Surrogate-model predictions

When Mo migration by the vacancy mechanism in TiO2 in I41/amd (anatase, on Ti's site, paired with a vacancy of Ti, charge -2) is calculated with surrogate r2SCAN meta-GGA, the migration barrier is 2.65 eV. When Wᵢ migration in 3C-carborundum (q = +2) is calculated with ML-estimated HSE06 hybrid DFT, the migration barrier is 2.39 eV. We ran estimated HSE06 hybrid DFT on Biᵢ migration in rhombohedral lanthanum aluminium oxide (q = -1) and found that its migration barrier is 1.04 eV. When vacancy-assisted diffusion of substitutional lithium on boron sites in zincblende boron nitride (q = -5) is calculated with ML-predicted HSE06 hybrid DFT, the migration barrier is 3.07 eV. When Snᵢ migration in monoclinic zirconium(IV) oxide (q = +2) is calculated with ML-predicted HSE06 hybrid DFT, the migration barrier is 2.22 eV. When Wᵢ migration in zincblende aluminium arsenide (q = +1) is calculated with estimated r2SCAN meta-GGA, the migration barrier is 1.47 eV. When Siᵢ migration in cuprite red copper oxide (q = +2) is calculated with ML-HSE06 hybrid DFT, the migration barrier is 0.86 eV. We ran surrogate HSE06 hybrid DFT on Sᵢ migration in orthorhombic yttrium(III) fluoride (q = +2) and found that its migration barrier is 1.3 eV. We ran ML-r2SCAN meta-GGA on vacancy-assisted diffusion of substitutional nitrogen on fluorine sites in fluorite-type calcium difluoride (q = -1) and found that its migration barrier is 1.43 eV. When vanadium migration by the interstitial mechanism in Sc2O3 in Ia-3 (bixbyite, charge +5) is calculated with surrogate r2SCAN meta-GGA, the migration barrier is 2.04 eV. When Agᵢ migration in zircon-type ZrSiO₄ (q = +2) is calculated with ML-estimated r2SCAN meta-GGA, the migration barrier is 0.26 eV. When Cᵢ migration in wurtzite aluminium nitride (q = +4) is calculated with ML-predicted HSE06 hybrid DFT, the migration barrier is 2 eV.